Estimates, from a fitted model

Table. ML-estimated direct energy gap [electron volts].
Na4GeS4 (F-43c), 3.62
LiCu0.35Al0.141Ti0.009Mg0.5O2, 2.50
Sn2SeS, 1.13
Fe0.75Sc0.25CuAsO5, 2.54
Ti2Na4Si3O12, 5.07
Ga2Te3Ag2Bi2Cl8, 2.32
PrK3H6, 4.22
CuCaOsO4 (P-1), 0.71
Li2SrBr4, 6.39
Al2Ca2S5, 3.72
W2V2O11, 2.37
TiO1.82N0.18, 3.23
CrCaO2, 2.52
MoNiS4, 1.10
AsSe1.88Te0.12, 1.43
Mo0.9Nd0.1O2, 1.18
Hf0.45Ta0.55N0.5O1.5, 2.57
PtLi12BrN5, 2.80
Ba3CrS12V, 1.69
PbGe6Te10, 0.75
Si0.17Ge0.83, 1.23
CuAlZrS4, 1.27
ZnSr2P2, 1.71
YS3, 2.54
Al0.55Ga0.45P, 2.47
Ni3VTlP6O21, 2.76
Nb0.5Hf0.3N0.5O1.7, 3.27
TlH6C2SeBr3, 3.19
Pb0.4Sn0.6S, 1.05
Li8ZnC6Br2N4, 4.55
Eu2.96Sr0.04Ag2Sn2Se8, 1.91
GeS0.3Se0.7, 1.31